# Estimates from a network trained on simulations for possibly hypothetical materials

ML-r2SCAN gives a-Fe45Co25B22Si8 (remark: a learned potential made the glass; the modulus is about 15% above a fully relaxed glass's) an elastic modulus (E) of 186 GPa.